Learned estimates of DFT results for known or invented materials.

La5NiTe2 (space group Pbam); ML-r2SCAN+rVV10; spin polarization P of the electric current: 4 %
Ag3RuO3F3 (space group R3); ML-DFT (r2SCAN); spin polarization P of the electric current: 100 %